Output of a DFT surrogate

* Ge14H6N2O4 in P-1: ML-r2SCAN+rVV10 shifted to the HSE06 gap direct absorption coefficient at 589 nm 2.8 per μm
* Tl5Fe4(AsO4)5(SeO4) in I-4c2: ML-r2SCAN+rVV10 magnetic energy difference ΔE = E_other − E_FM (lowest-energy other order) -124 meV per magnetic atom
* Sr2Zn3AlSn4 in P-4m2: ML-r2SCAN meta-GGA ρ × λ (best axis) 17.5 ×10⁻¹⁶ Ω m²
* GaNiB4 in Cmmm: ML-r2SCAN meta-GGA luminous transmittance of a 10 nm thick film 32.7 %
* C10H8Cl2Fe in C2/c: ML-r2SCAN+rVV10 slope of E_g versus pressure 18 meV/GPa
* Ti2MoC3 in P-3m1: ML-r2SCAN meta-GGA 12 component of the elastic stiffness tensor in Voigt notation 148 GPa
* C19H14IOMoS in P-1: ML-r2SCAN with spin–orbit coupling valence-band spin-splitting constant 0.0000 eV Å
* tetragonal CuBSe2(101) on trigonal TiTe2(0001): ML-r2SCAN+rVV10 smallest cross-interface atomic separation 2.51 Å
* SrMnSeO6(11-20) slab in P312: ML-r2SCAN+U filled surface-state level above E_v 0.97 eV
* Tl(0001)/Zr-terminated SrZrO3(010): ML-r2SCAN+rVV10 interface spacing 2.67 Å
* Mg4MnB10 in P6/mmm: ML-r2SCAN meta-GGA logarithmic volume derivative of the magnetic moment 0.81
* Tm2C4O11 in C2/c: ML-r2SCAN shifted to the HSE06 gap Abbe value 65
* LiBaCeS3 in Cmcm: ML-r2SCAN+rVV10 shifted to the HSE06 gap double refraction for 589 nm light 0.059
* LuMn(SeS3)2Cl in P-1: ML-r2SCAN+U and HSE06 index of refraction (n) 2.40
* Ba5RhAg2 in P-6: ML-r2SCAN meta-GGA Poisson's ratio ν 0.324
* Hf12NbCu7Si16 in P-1: ML-r2SCAN meta-GGA interband ε_2 at 5 eV 11.9